MgTi2O5 in Cc, (010) surface by an ML model of the study of adsorption in HSE06+D4 (starting from r2SCAN's structures) -> Cl adsorption energy (HSE06+D4) 0.2 eV
Cu3AsTe4 in P-43m, (111) surface by ML-RPBE -> ΔE_Cl (RPBE) -0.1 eV
Mg3Tl in P63/mmc, (11-21) surface by an ML model of the study of adsorption in HSE06 (starting from r2SCAN's structures) -> energy of adsorption of CO from the Heyd–Scuseria–Ernzerhof (HSE06) functional -0.4 eV
CdPt2Al in P63/mmc, (11-20) surface by ML-RPBE -> ΔE_CO* (RPBE) -1.1 eV
BeCdGe2As4 in I-4, (100) surface by an ML model of the study of adsorption in HSE06+D4 (starting from r2SCAN's structures) -> S adsorption energy (HSE06+D4) -1.1 eV
ordered Mg0.8Cd0.2O in I4/m, (001) surface by ML-RPBE -> ΔE_H (RPBE) 0.7 eV
Ca6Li23 in F222, (110) surface by ML-RPBE -> ΔE_O (RPBE) -2.6 eV
BPO4 in C2221, (110) surface by ML-DFT-r2SCAN -> r²SCAN adsorption energy of S 1.5 eV